At the ML-HSE06 + SOC level, Si0.5625Ge0.4375/Si0.4375Ge0.5Sn0.0625 on Si0.5Ge0.5(001) (remark: this method failed a lab check) shows a VBM of Si₀.₅₆₂₅Ge₀.₄₃₇₅ relative to Si₀.₄₃₇₅Ge₀.₅Sn₀.₀₆₂₅ of -0.26 eV.
At the ML-r2SCAN+rVV10 with HSE06 band edges level, BeO(112̄0) deposited on LiZnP(110) shows a VBM of BeO relative to LiZnP of -4.49 eV.
At the ML-r2SCAN+D3 level, non-crystalline GaSiTeS (atomic ratio Ga:Si:Te:S = 16:5:69:10) (remark: a learned potential made the glass) shows a ΔEf of -0.13 eV/atom.
According to ML-r2SCAN+rVV10, Cs₂Tl₂GeSe₄ (Pc, No. 7) has a predicted band-gap energy of 1.76 eV.
At the ML-DFT-r2SCAN level, Rb₂BeH₄ (Pnma, No. 62) shows an electronic dielectric constant of 2.61.
At the ML-HSE06 + SOC level, the In₀.₁₈₇₅Al₀.₀₆₂₅Ga₀.₇₅As/Al₀.₈₇₅Ga₀.₁₂₅As₀.₉₃₇₅Sb₀.₀₆₂₅ heterojunction, (001) orientation, at the in-plane lattice constant of GaAs (remark: this method failed a lab check) shows a VBM of In₀.₁₈₇₅Al₀.₀₆₂₅Ga₀.₇₅As relative to Al₀.₈₇₅Ga₀.₁₂₅As₀.₉₃₇₅Sb₀.₀₆₂₅ of 0.39 eV.
At the ML-DFT-r2SCAN level, MoPt₄Cu (C2/m, No. 12) shows a ΔEf of -0.24 eV/atom.
At the ML-r2SCAN+rVV10 level, non-crystalline C:H (80 at.% C and 20 at.% H, 1.854 g/cc) (remark: a learned potential made the glass) shows an energy of formation of 0.37 eV/atom.
At the ML-HSE06 + SOC level, the In₀.₅₆₂₅Ga₀.₄₃₇₅As₀.₈₇₅P₀.₁₂₅/In₀.₅Ga₀.₅As₀.₅Sb₀.₅ heterojunction, (001) orientation, at the in-plane lattice constant of Al₀.₅₆₂₅Ga₀.₄₃₇₅Sb (remark: this method failed a lab check) shows a CBM of In₀.₅Ga₀.₅As₀.₅Sb₀.₅ relative to In₀.₅₆₂₅Ga₀.₄₃₇₅As₀.₈₇₅P₀.₁₂₅ of 0.26 eV.
According to ML-DFT-r2SCAN, Be₂AlZn₉Co₆ (P2/m, No. 10) has a B0 of 132 GPa.
At the ML-r2SCAN+rVV10 level, BaMgTe₂ (P3̄m1, No. 164) shows a ΔEf of -1.48 eV/atom.
At the ML-DFT-r2SCAN level, Li2In2W3TeO16 (P-4m2) shows a B0 of 138 GPa.
At the ML-r2SCAN+rVV10 with HSE06 band edges level, WO₃(1̄01) covered by Mo(110) shows an electron barrier height of -0.07 eV.
According to ML-DFT-r2SCAN, the Ho₂MgGeO₆(102) surface (P2₁/c, No. 14) (from the bulk band edges) (remark: 4f levels left out) has an ionization potential (IP) of 7.09 eV.
At the ML-DFT-HSE06 level, Inᵢ in In₃AlSb₄ (I4̄2m, No. 121) (remark: further charges may be stable) shows a trap level Et − Ev (0/+1) of 0.84 eV.
According to ML-r2SCAN, quasi-harmonic to first order, Cu2ZrO4 (C2/m) has a r²SCAN orientation-averaged coefficient of linear thermal expansion at 300 K of 7.5 ppm/°C.
At the ML-r2SCAN+rVV10 level, La₁₆BiW₃Se₄O₈ (P2/m, No. 10) shows a B0 of 86 GPa.
According to ML-DFT-r2SCAN, Cs2CdTiO4 (R3) has a ΔEf of -2.24 eV/atom.
According to ML-DFT-PBEsol, the (10-1) surface of CrAuAl2 (Pm) has a vacuum work function of 4.45 eV.
According to ML-r2SCAN+rVV10 with HSE06 band edges, CaF₂(111) contacted by ScSi(001), fit 3 (remark: this method failed a lab check) has an electron barrier height of 2.31 eV.
According to ML-r2SCAN+U on a learned potential's paths, migration of the Fe vacancy in Fe₂VO₄ (I4₁/amd, No. 141) (ion charge: 2, path: the easiest) has a migration barrier of 0.73 eV.
At the ML-DFT-r2SCAN level, the TaNb₂Mn₃(100) surface (Pmma, No. 51) shows a vacuum work function of 4.53 eV.
According to ML-r2SCAN+rVV10, BL LuOBr (remark: this method failed a lab check) has an interlayer separation energy of 0.272 J m-2.
At the ML-DFT-r2SCAN level, IrAu₂In₇ (P4/mnc, No. 128) shows a modulus of rigidity (G) of 29.7 GPa.